indium antimonide (InSb) in No. 216, substitutional Ru impurity at the In site; ML-r²SCAN+rVV10 with HSE06 band edges (remark: further charges may be stable); transition level above valence band (0/-1) 0.36 eV
BaAl₂Sb₂O₇ in No. 155, O vacancy defect; ML-r²SCAN with HSE06 band edges (remark: further charges may be stable); transition level above valence band (0/-1) 4.28 eV